Properties predicted by machine learning for materials that may not exist:

ML-r²SCAN with HSE06's shift run on melt-quenched amorphous indium-antimony-selenium (22 at.% In, 23 at.% Sb and 55 at.% Se) (remark: a learned potential made the glass; this method failed a lab check) finished: predicted Tauc band gap = 1.07 eV
ML-r²SCAN with HSE06's shift run on melt-quenched amorphous lead-selenium-sulfur (21 at.% Pb, 75 at.% Se and 4 at.% S) (remark: a learned potential made the glass; this method failed a lab check) finished: predicted Tauc band gap = 1.11 eV
ML-r²SCAN with HSE06's shift run on melt-quenched amorphous Si₂₂.₄Al₁₀Zr₇.₆O₃₀N₃₀ (remark: a learned potential made the glass; this method failed a lab check) finished: predicted Tauc band gap = 3.78 eV
ML-r²SCAN with HSE06's shift run on amorphous Sb29Ga15Se56 (remark: a learned potential made the glass; this method failed a lab check) finished: predicted Tauc band gap = 1.29 eV